Within ML-DFT-r2SCAN, orthorhombic CeRh (space group No. 63) is found to have an estimated band gap of 0.0 eV. Within ML-r2SCAN+rVV10, single-layer MoSi2N4/TiN(110) is found to have an unrelaxed work of separation W_sep of 0.8 J/m2. The (112) surface of Ca2PdZn7 (space group P-4m2) was studied in ML-RPBE, where its WF equals 3.6 eV. Within ML-DFT-r2SCAN, Ni3Sn4 deposited on 6H-SiC(0001) is found to have an interfacial energy γ of 1.6 J/m2. the cubic NaH(100)/hexagonal MoTe2(0001) heterointerface was studied in ML-r2SCAN+rVV10 with HSE06 band edges, where its hole barrier from NaH into MoTe2 equals -0.2 eV. Within ML-DFT-HSE06, triclinic Ge10H11N3O3 (space group No. 2) is found to have an estimated band gap of 2.7 eV. Within ML-r2SCAN+rVV10, a neutral Ge vacancy in GeSiTe3 (space group R-3) (Ge-rich) is found to have a defect formation enthalpy ΔHf of 1.2 eV. R-3m Ca2PI(10-14) on P4/nmm AgLaOS(001) was studied in ML-r2SCAN+rVV10 (remark: this method failed a lab check), where its work of separation W_sep equals 1.3 J/m2. Within ML-DFT-r2SCAN, NiSb2 deposited on AlSb(001) is found to have an interfacial energy γ of 0.8 J/m2. Within ML-r2SCAN+U, a pair of Ga_Sb and Sb_Ga antisite defects in tetragonal BaGa4Sb2O12 (space group No. 87) (charge: 0) is found to have a close anti-site pair energy of 1.2 eV. Within ML-HSE06 + SOC, Hg0.4375Cd0.5625Te/Cd0.6875Mg0.3125Se0.125Te0.875 on CdTe(110) (remark: this method failed a lab check) is found to have an electron barrier from Hg0.4375Cd0.5625Te into Cd0.6875Mg0.3125Se0.125Te0.875 of 0.6 eV. Ca4Cd3AgTe3Rh3 (space group Pmmm) was studied in ML-DFT-r2SCAN, where its room-temperature resistivity equals 35 micro-ohm cm.